Estimated by a model fitted to DFT

Compound & Functional & Remark & Work of separation [J/m²] \\
\hline
Pt(110) (Fm-3m)/TiS$_2$(0001) (P-3m1) stack & ML-r2SCAN+rVV10 & this method failed a lab check: work of separation & 1.72 \\
Fe(110) (Im-3m)/LaSn$_3$(100) (Pm-3m) stack & ML-r2SCAN+rVV10 & - & 2.74 \\